Properties predicted by machine learning for known or invented materials (not simulated directly).

When Mg(0001) on ZnTiO3(10−14) (ilmenite structure) is calculated with ML-r²SCAN+rVV10 with HSE06 band edges, the Schottky barrier to the conduction band is 0.76 eV.
We ran ML-r²SCAN+rVV10 with HSE06 band edges on Tl(0001) on top of CaTiO3(001) and found that its Schottky barrier to the conduction band is 0.26 eV.
When Pt(001) on top of YF3(001) is calculated with ML-r²SCAN+rVV10 with HSE06 band edges, the Schottky barrier to the conduction band is 5.38 eV.
When Cr(110) on top of YVO4(100) is calculated with ML-r²SCAN+rVV10 with HSE06 band edges, the Schottky barrier to the conduction band is 0.38 eV.
When Pt(111) on top of BeO(10−10) is calculated with ML-r²SCAN+rVV10 with HSE06 band edges, the Schottky barrier to the conduction band is 6.16 eV.
When Cu(111) on top of Y2O3(110) is calculated with ML-r²SCAN+rVV10 with HSE06 band edges, the Schottky barrier to the conduction band is 2.49 eV.
We ran ML-r²SCAN+rVV10 with HSE06 band edges on Pb(111) on Ti-ended CaTiO3(010) (orthorhombic perovskite structure) and found that its Schottky barrier to the conduction band is 0.39 eV.
When Ni(111) on BaF2(110) (fluorite structure) is calculated with ML-r²SCAN+rVV10 with HSE06 band edges, the Schottky barrier to the conduction band is 3.72 eV.